As2 Se1 Te2 in R-3m, O replacing As (O_As); an ML model of the study of a defect (r2SCAN+rVV10, against HSE06's band edges) (remark: further charges may be stable); ΔHf of the defect at EF = E_VBM + Eg/2 in its most favorable growth limit 1.16 eV
Bi1 Ca4 O1 Sb1 (114) surface in I4mm, from the bulk band edges; ML-r²SCAN; ionization energy 3.59 eV